Sr3IBr5 (Cmmm) was studied in ML-r2SCAN shifted to the HSE06 gap + spin-orbit coupling, where its direct absorption onset at α = 1 μm⁻¹ equals 5.23 eV. TlNa2PS4 (I-42m, #121) was studied in ML-r2SCAN+rVV10 shifted to the HSE06 gap, where its direct absorption onset at α = 1 μm⁻¹ equals 3.49 eV. Within ML-r2SCAN shifted to the HSE06 gap, MgZnS2 (Pna21) is found to have a direct absorption onset at α = 1 μm⁻¹ of 4.05 eV. Within ML-r2SCAN shifted to the HSE06 gap, LaY3Sc9Al3C12 (Cm, #8) is found to have a direct absorption onset at α = 1 μm⁻¹ of 1.02 eV. Within ML-r2SCAN+rVV10 shifted to the HSE06 gap, C26H20CoN10Se2 (C2/m, #12) is found to have a direct absorption onset at α = 1 μm⁻¹ of 3.90 eV. La2ScTaO7 (Imma) was studied in ML-r2SCAN shifted to the HSE06 gap, where its direct absorption onset at α = 1 μm⁻¹ equals 5.40 eV. Within ML-r2SCAN shifted to the HSE06 gap, KGdW2O8 (P2/c, #13) is found to have a direct absorption onset at α = 1 μm⁻¹ of 5.25 eV. BaVF5 (P212121, #19) was studied in ML-r2SCAN+U shifted to the HSE06 gap, where its direct absorption onset at α = 1 μm⁻¹ equals 4.74 eV. Within ML-r2SCAN shifted to the HSE06 gap, BaRbInAs2 (C2/m, #12) is found to have a direct absorption onset at α = 1 μm⁻¹ of 0.99 eV. LiH2SeCl (Pmma, #51) was studied in ML-r2SCAN+rVV10 shifted to the HSE06 gap, where its direct absorption onset at α = 1 μm⁻¹ equals 5.06 eV. SrCrO4 (I41/amd) was studied in ML-r2SCAN+U shifted to the HSE06 gap, where its direct absorption onset at α = 1 μm⁻¹ equals 4.09 eV. BaCu(CeS3)2 (P-1, #2) was studied in ML-r2SCAN shifted to the HSE06 gap, where its direct absorption onset at α = 1 μm⁻¹ equals 1.48 eV. C6H8N12Zn (P-1, #2) was studied in ML-r2SCAN+rVV10 shifted to the HSE06 gap, where its direct absorption onset at α = 1 μm⁻¹ equals 4.65 eV. LiErCl4 (P2/c, #13) was studied in ML-r2SCAN+rVV10 shifted to the HSE06 gap, where its direct absorption onset at α = 1 μm⁻¹ equals 6.47 eV. AuBr (I41/amd, #141) was studied in ML-r2SCAN shifted to the HSE06 gap + spin-orbit coupling, where its direct absorption onset at α = 1 μm⁻¹ equals 2.28 eV. Within ML-r2SCAN shifted to the HSE06 gap + spin-orbit coupling, Na3FeH6 (Pnma, #62) is found to have a direct absorption onset at α = 1 μm⁻¹ of 3.36 eV. CdSO3 (Pnma, #62) was studied in ML-r2SCAN shifted to the HSE06 gap, where its direct absorption onset at α = 1 μm⁻¹ equals 5.31 eV. Na2HgGeS4 (I-42m, #121) was studied in ML-r2SCAN shifted to the HSE06 gap, where its direct absorption onset at α = 1 μm⁻¹ equals 2.92 eV. Within ML-r2SCAN shifted to the HSE06 gap, Gd3AsO6 (Cmc21, #36) is found to have a direct absorption onset at α = 1 μm⁻¹ of 4.42 eV. FrRbGeO3 (C2/m, #12) was studied in ML-r2SCAN shifted to the HSE06 gap, where its direct absorption onset at α = 1 μm⁻¹ equals 5.20 eV. C15H14O2Sb2Tc (P-1, #2) was studied in ML-r2SCAN+rVV10 shifted to the HSE06 gap, where its direct absorption onset at α = 1 μm⁻¹ equals 2.81 eV. Within ML-r2SCAN+rVV10 shifted to the HSE06 gap, Rb3AsSe4 (Pnma, #62) is found to have a direct absorption onset at α = 1 μm⁻¹ of 2.50 eV. Mg2CaTeO6 (P21/c, #14) was studied in ML-r2SCAN shifted to the HSE06 gap, where its direct absorption onset at α = 1 μm⁻¹ equals 5.57 eV. Within ML-r2SCAN+rVV10 shifted to the HSE06 gap, GeAsF (R3m, #160) is found to have a direct absorption onset at α = 1 μm⁻¹ of 2.48 eV. BaAuF4 (I4/mcm, #140) was studied in ML-r2SCAN shifted to the HSE06 gap, where its direct absorption onset at α = 1 μm⁻¹ equals 3.07 eV. Within ML-r2SCAN+rVV10 shifted to the HSE06 gap, K2Sn3I8 (C2/m, #12) is found to have a direct absorption onset at α = 1 μm⁻¹ of 3.07 eV. Ba2Hf6O11N2 (F-43m, #216) was studied in ML-r2SCAN shifted to the HSE06 gap, where its direct absorption onset at α = 1 μm⁻¹ equals 4.48 eV. Fr4K4MgZnAs4 (C2/c, #15) was studied in ML-r2SCAN+rVV10 shifted to the HSE06 gap, where its direct absorption onset at α = 1 μm⁻¹ equals 1.40 eV. AlGa3Se4 (P63mc) was studied in ML-r2SCAN+rVV10 shifted to the HSE06 gap, where its direct absorption onset at α = 1 μm⁻¹ equals 2.40 eV. Within ML-r2SCAN shifted to the HSE06 gap, BaSrSnO4 (Cmcm) is found to have a direct absorption onset at α = 1 μm⁻¹ of 4.77 eV. Within ML-r2SCAN shifted to the HSE06 gap, Bi2WSe6 (Pca21, #29) is found to have a direct absorption onset at α = 1 μm⁻¹ of 0.98 eV. Within ML-r2SCAN+rVV10 shifted to the HSE06 gap, Pb2IClF2 (P4mm) is found to have a direct absorption onset at α = 1 μm⁻¹ of 3.86 eV.